Approximate values: calculated results with some random noise added.

For the Os (0001)–1L-GeS interface (remark: the sheet didn't stay whole; this method failed a lab check: a barrier's change between two contacts, against spectra), we find the approximate r²SCAN+rVV10 with HSE06 band edges electron barrier height to be 1.15 eV.
In the approximate r²SCAN with HSE06 band edges description of the interface between LaIr5 and Ge (001) (remark: this method failed its lab check), the electron barrier height is about 0.5 eV.
In the case of the interface between Ir and β-Ga2O3 (-201) (remark: this method failed its lab check), the electron barrier height from approximate r²SCAN with HSE06 band edges is 1.29 eV.
Based on approximate r²SCAN+rVV10 with HSE06 band edges, the electron barrier height for the Rh (100)–1L-h-BN interface is estimated at about 2.4 eV.
Method: approximate r²SCAN+rVV10 with HSE06 band edges; property: electron barrier height; structure: I4/mmm MoSi2 (001)/C2/m CuNbO3 (110) (remark: this method failed a lab check: a barrier's change between two metals on one substrate); value: 1.0 eV.
Within the approximate r²SCAN with HSE06 band edges approximation, the electron barrier height for the interface between YSi and InGaP2 (001) (remark: this method failed a lab check: a barrier's change between two contacts on one III–V crystal; this method failed a lab check: a barrier's change between two nitrides or other such compounds on Si or Ge) takes the value 0.67 eV.
With the approximate r²SCAN with HSE06 band edges functional, the electron barrier height for the interface between VGe2 and AlGaAs2 (001) (remark: this method failed its lab check) works out to about 1.2 eV.
Estimated electron barrier height for the interface between AuSn and AlGaAs2 (110) (remark: this method failed its lab check) (approximate r²SCAN with HSE06 band edges): 1.5 eV.
For a system consisting of I4/mmm WSi2 (001)/P42/mmc PtS (101) (remark: this method failed a lab check: a barrier's change between two metals on one substrate), the approximate r²SCAN+rVV10 with HSE06 band edges electron barrier height is 0.75 eV.
If approximate r²SCAN with HSE06 band edges is used for the interface between Au5Sn and GaN (0001) (remark: this method failed its lab check), the resulting electron barrier height is about 1.17 eV.
Checked the approximate r²SCAN+rVV10 with HSE06 band edges electron barrier height for P4/mmm FeNi (101)/R-3m GeSb2Te4 (0001) (remark: this method failed a lab check: a barrier's change between two metals on one substrate) and got 0.26 eV.
System: Fm-3m LaTe (100)/Cc Ga2Se3 (010) (remark: this method failed a lab check: a barrier's change between two metals on one substrate); functional: approximate r²SCAN+rVV10 with HSE06 band edges; electron barrier height: 0.93 eV.
